Machine-learning estimates, not calculations

Task: estimate the estimated r2SCAN+rVV10 result for the LiF(100)/ZnGeAs₂(100) interface.
Answer: work of interfacial separation 0.16 J/m^2

Task: estimate the estimated r2SCAN+rVV10 result for a film of V(110) on δ-MoN-type MoN(101̄1) (remark: this method has passed no lab check, and failed one on pairs that react).
Answer: work of separation (WoS) 5.18 J/m^2

Task: estimate the estimated r2SCAN+rVV10 result for the RbAu(110)/ZnSe(100) interface.
Answer: work of interfacial separation 0.69 J/m^2

Task: estimate the estimated r2SCAN+rVV10 result for the MnPt(001)/BeO(0001)A interface (remark: this method failed a lab check: work of separation).
Answer: work of interfacial separation 1.93 J/m^2

Q: What does estimated r2SCAN+rVV10 give for the V(110)/TlErS₂(0001) interface (remark: this method failed a lab check: work of separation)?
A: The work of interfacial separation is 0.95 J/m^2.

Q: What does estimated r2SCAN+rVV10 give for the ZrSi₂(010)/Cr₂AlC(0001) interface?
A: The work of interfacial separation is 5.12 J/m^2.

Q: What does estimated r2SCAN+rVV10 give for a film of Sc(0001) on TiSi₂(111) (C49 type) (remark: this method has passed no lab check, and failed one on pairs that react)?
A: The work of separation (WoS) is 3.44 J/m^2.

Q: What does estimated r2SCAN+rVV10 give for the SrHg(110)/Pm(0001) interface?
A: The work of interfacial separation is 1.56 J/m^2.

Q: What does estimated r2SCAN+rVV10 give for the Pt₃Ge₂(001)/Cu₂CdSiS₄(010) interface (remark: this method failed a lab check: work of separation)?
A: The work of interfacial separation is 0.59 J/m^2.

Task: estimate the estimated r2SCAN+rVV10 result for the HfB₂(101̄1)/AgI(100) interface (remark: this method failed a lab check: work of separation).
Answer: work of interfacial separation 1.12 J/m^2

Q: What does estimated r2SCAN+rVV10 give for the In(101)/Ca(111) interface?
A: The work of interfacial separation is 1.61 J/m^2.

Task: estimate the estimated r2SCAN+rVV10 result for the SrSi₆N₈(100)/Ca₂Sn(100) interface.
Answer: work of interfacial separation 1.91 J/m^2